Estimates, from a fitted model

compound | ML-estimated bulk modulus [GPa]
Zn0.93Cd0.07Te = 49
PbScO2Br = 53
Cd0.53Zn0.47O = 140
Al2SeO2 = 90
YRu4As12 = 130
CrB12 = 230
SrAgAsPdF12 = 31
MnAgSb = 53
Na4Li2LuS2N7 = 41
LiNa3(RhO3)2 = 90
K3Li3Mn3SbAs3 = 28
Ba2RhSe4 = 46
Eu3CuI6O3 = 33
Mg0.96Mn0.04O2H2 = 41
TeSn2S (R3m, rhombohedral) = 37
GaCrAs2 = 77